RuAg₃O₄ (P4₁22) by ML-r2SCAN -> high-frequency dielectric constant ε∞ 10.8
BaC₂O₅ (Cm) by ML-HSE06 -> high-frequency dielectric constant ε∞ 2.43
Ni3VO5 (C2/m) by ML-HSE06 -> high-frequency dielectric constant ε∞ 5.28
ErSeF (P4/nmm) by ML-r2SCAN -> high-frequency dielectric constant ε∞ 6.18
Cs2Ti(IO3)6 (Pnma) by ML-PBEsol+U -> high-frequency dielectric constant ε∞ 4.26
GeTe (Pnma) by ML-HSE06, on the structure from r²SCAN+rVV10 -> optical dielectric constant ε∞ calculated with HSE06 17.3
C₆H₈N₂NiO₄S (Cmcm) by ML-r2SCAN -> high-frequency dielectric constant ε∞ 2.99
PdSe₆Br₂ (P1̄) by ML-HSE06 -> high-frequency dielectric constant ε∞ 6.92